Estimates for ideal, clean interfaces

surrogate r²SCAN+rVV10 predicts that Fe2P-type Pd2Si (10-10) with a face-centered cubic Pb (111) overlayer has a work of separation of 1.99 J/m2.
surrogate r²SCAN+rVV10 predicts that hexagonal Pt2Ge (11-21) with a L12 ThRh3 (111) overlayer has a work of separation of 3.54 J/m2.
surrogate r²SCAN+rVV10 gives monoclinic Lu2WO6 (001) with a cubic Cu3NbS4 (110) overlayer a work of separation of 1.21 J/m2.
surrogate r²SCAN+rVV10 predicts that B1 MgO (100) with a hexagonal AlB2 (10-12) overlayer (remark: this method failed a lab check: work of separation) has a work of separation of 1.2 J/m2.
surrogate r²SCAN+rVV10 predicts that orthorhombic Sr2Sn (100) with a tetragonal TiAl3 (112) overlayer (remark: this method failed a lab check: work of separation) has a work of separation of 1.08 J/m2.
surrogate r²SCAN+rVV10 gives C2/m TaSb2(001) on P-62m Pd2Ge(11-21) a work of separation of 2.67 J/m2.
surrogate r²SCAN+rVV10 gives monoclinic Y2SiO5 (11-1) with a hexagonal Ru (10-11) overlayer (remark: this method failed a lab check: work of separation) a work of separation of 1.36 J/m2.
surrogate r²SCAN+rVV10 gives Fm-3m Al(111) on I41md TaAs(103) a work of separation of 1.57 J/m2.
surrogate r²SCAN+rVV10 gives Pmc21 InGaN2(010) [wurtzite (10-10)] on Pmc21 AlInN2(110) [wurtzite (10-10)] a work of separation of 3.9 J/m2.
surrogate r²SCAN+rVV10 gives spinel MgSc2S4 (110) with a cubic pyrochlore Ca2Ta2O7 (110) overlayer a work of separation of 0.77 J/m2.
surrogate r²SCAN+rVV10 predicts that 6H SiC (0001)B with an orthorhombic MoGe2 (001) overlayer (remark: this method failed a lab check: work of separation) has a work of separation of 3.49 J/m2.
surrogate r²SCAN+rVV10 gives monoclinic TiS3 (001) with a hexagonal Pt2Ge (10-10) overlayer (remark: this method failed a lab check: work of separation) a work of separation of 0.81 J/m2.
surrogate r²SCAN+rVV10 predicts that Pnma SrRuO3(010) on P4/nmm WO3(001) (remark: this method failed a lab check: work of separation) has a work of separation of 1.17 J/m2.
surrogate r²SCAN+rVV10 predicts that thortveitite-type In2Si2O7 (110) with a tetragonal TaP (103) overlayer (remark: this method failed a lab check: work of separation) has a work of separation of 1.34 J/m2.
surrogate r²SCAN+rVV10 gives tetragonal CuAlSe2 (110) with a CuAu-I-type MnPt (001) overlayer (remark: this method failed a lab check: work of separation) a work of separation of 1.66 J/m2.
surrogate r²SCAN+rVV10 predicts that Pm-3m TmAu(100) on I-42d CuInTe2(103) (remark: this method failed a lab check: work of separation) has a work of separation of 2.22 J/m2.
surrogate r²SCAN+rVV10 gives stannite-type Ag2ZnSnS4 (001) with a tetragonal Cu2CdSiTe4 (001) overlayer a work of separation of 0.51 J/m2.
surrogate r²SCAN+rVV10 predicts that cubic GaP (110) with an orthorhombic BaB2Se6 (001) overlayer has a work of separation of 0.27 J/m2.
surrogate r²SCAN+rVV10 predicts that orthorhombic perovskite SrRuO3 (010) with an orthorhombic Y3Ge5 (011) overlayer has a work of separation of 3.33 J/m2.
surrogate r²SCAN+rVV10 gives cubic RuTe2 (111) with a tetragonal CoPt (101) overlayer (remark: this method failed a lab check: work of separation) a work of separation of 1.97 J/m2.
surrogate r²SCAN+rVV10 predicts that orthorhombic BaBr2 (001) with an orthorhombic Ag2BaSnSe4 (010) overlayer has a work of separation of 0.38 J/m2.
surrogate r²SCAN+rVV10 predicts that C2/m TaSb2(001) on P4/mmm FePt(001) has a work of separation of 4.42 J/m2.
surrogate r²SCAN+rVV10 gives trigonal CaMg2As2 (10-11) with an orthorhombic NiSi (001) overlayer (remark: this method failed a lab check: work of separation) a work of separation of 1.23 J/m2.
surrogate r²SCAN+rVV10 predicts that polar orthorhombic ZrO2 (110) with a quartz-type AlAsO4 (10-12) overlayer has a work of separation of 1.72 J/m2.